Estimates, from a fitted model

# ML-estimated relative permittivity; ML-estimated band gap [electron volts]; ML-estimated melting point [K]
GdDyO3 = 21 5.6 2500
Bi0.25Y0.75VO4 = 18 2.9 1700
Hg3P2Se6 = 19 1.8 680
Ca2Ti2Fe2O9 = 33 2.0 1800
SmZrTaO6 = 30 4.3 2400
Li0.54Ag1.46MoO4 = 9 3.2 960
SrZr(SiO3)3 = 8 6.6 1900
LiTaZnO4 = 15 4.3 1600
Si3CuSn6Cd2O15 = 12 2.3 1200
TaErGeO6 = 19 4.4 1900
InAsH2O5 = 8 4.3 1100
InOBr0.6I0.4 [Pmmn] = 9 2.8 1200
SrSc2NiO5 = 19 2.4 2200
BaTm2ZnS5 [Pnma] = 15 2.7 1700
Ca4BaTa4O15 = 36 4.3 2000
F [Cmce] = 2.7 6.2 76